These calculated values have been blurred a little, so none is exact

When O substituting for C directly beside O occupying one C site in 4H-SiC is calculated with approximate HSE06, the reaction energy gain for O_C(0) + O_C(0) + e⁻ → O_C–O_C(-1) is 1.42 eV.
We ran approximate HSE06 on Al replacing a Si atom next to Ge at a Si site in silicon and found that its binding energy of the complex formed via Al_Si(-1) + Ge_Si(0) → Al_Si–Ge_Si(-1) is -0.12 eV.
When a nearest-neighbor pair of fluorine on the oxygen site and carbon replacing an oxygen atom in monoclinic HfO2 is calculated with approximate HSE06 (remark: C_O–F_O(+5) may not be converged), the binding energy associated with C_O(+4) + F_O(+1) → C_O–F_O(+5) is -1.32 eV.
We ran approximate HSE06 on Fe on the Ga site paired with Li in place of one Ga atom in hexagonal GaN and found that its Fermi-level-dependent binding energy at mid-gap is -0.13 eV.